Machine-learning estimates, not calculations

With ML-predicted r2SCAN+rVV10, we obtain for I4/mmm Rb2HgO2(110) on F-43m AlP(110) an interface separation energy of 1 J/m^2.

With ML-predicted r2SCAN+rVV10, we obtain for orthorhombic Ag3Sn(100) covered by cubic Cu(100) an interface separation energy of 2.5 J/m^2.

Calculations on Pm-3n W(100) on Fm-3m TaC(100) with ML-predicted r2SCAN+rVV10 yield an interface separation energy of 3.9 J/m^2.

Calculations on a La(001)/Mo-terminated MoB2(0001) (rhombohedral MoB2 type) stack with ML-predicted r2SCAN+rVV10 (remark: this method has passed no lab check, and failed one on pairs that react) yield a work of interfacial separation per unit area of 2.8 J/m^2.

Calculations on orthorhombic Sb2S3(100) covered by cubic Co2MnGa(100) with ML-predicted r2SCAN+rVV10 (remark: this method failed a lab check: work of separation) yield an interface separation energy of 2 J/m^2.

With ML-predicted r2SCAN+rVV10, we obtain for orthorhombic YGe(010) covered by cubic ScAl3(111) an interface separation energy of 2.2 J/m^2.

Calculations on tetragonal Pr2O2Te(101) covered by cubic ZrN(100) with ML-predicted r2SCAN+rVV10 (remark: this method failed a lab check: work of separation) yield an interface separation energy of 0.9 J/m^2.

With ML-predicted r2SCAN+rVV10, we obtain for tetragonal Cr5B3(101) covered by cubic HfIr3(100) an interface separation energy of 6.2 J/m^2.

Calculations on cubic ZnSe(100) covered by hexagonal WN(10-12) with ML-predicted r2SCAN+rVV10 (remark: this method failed a lab check: work of separation) yield an interface separation energy of 2.4 J/m^2.

Calculations on orthorhombic MoP2(010) covered by monoclinic MoO2(10-1) with ML-predicted r2SCAN+rVV10 yield an interface separation energy of 1.7 J/m^2.

Calculations on cubic NdTe(100) covered by tetragonal IrO2(110) with ML-predicted r2SCAN+rVV10 yield an interface separation energy of 3 J/m^2.

With ML-predicted r2SCAN+rVV10, we obtain for cubic TiCoSb(110) covered by tetragonal V3B2(201) (remark: this method failed a lab check: work of separation) an interface separation energy of 3.9 J/m^2.

With ML-predicted r2SCAN+rVV10, we obtain for a Ni(001)/Nb2O5(100) (B-type pentoxide type) stack (remark: this method failed a lab check: a work of adhesion's change between two substrates) a work of interfacial separation per unit area of 1.5 J/m^2.

With ML-predicted r2SCAN+rVV10, we obtain for cubic V3Sb(111) covered by cubic Na(110) an interface separation energy of 1.2 J/m^2.

With ML-predicted r2SCAN+rVV10, we obtain for cubic K(100) covered by tetragonal IrO2(100) an interface separation energy of 2.4 J/m^2.

With ML-predicted r2SCAN+rVV10, we obtain for hexagonal VB2(10-12) covered by tetragonal Cr5B3(112) an interface separation energy of 5.2 J/m^2.